- tetragonal Mg2WPd9 (space group P4/mmm): ML-r²SCAN ρ0λ along the best axis 15.2 ×10⁻¹⁶ Ω m²
- monoclinic CsKCaP4O12 (space group P21/c): ML-r²SCAN energy of zero-point lattice vibrations 89 meV atom⁻¹
- ZrTi2Ca (space group P4/mmm): ML-r²SCAN lowest unscreened intraband plasma energy over electric-field directions 1.89 eV
- monoclinic Na2CuNiF6 (space group P21/c), at a temperature of 300 K: ML-r²SCAN median group velocity of heat-carrying phonons 2.61 km/s
- orthorhombic ordered Ta2.2Nb0.8O4 (space group Immm): ML-r²SCAN minimum unscreened plasma frequency 1.00 eV
- monoclinic TiEu2Au2 (space group C2/m): ML-r²SCAN total DOS at the Fermi energy 0.88 per eV per atom
- tetragonal BaAcInO4 (space group P-42m): ML-r²SCAN pressure derivative of the band gap 45 meV/GPa
- tetragonal VSe4 (space group P4/mcc): ML-r²SCAN quasi-static Q_LSPR (−ε1/ε2) at 633 nm 0.02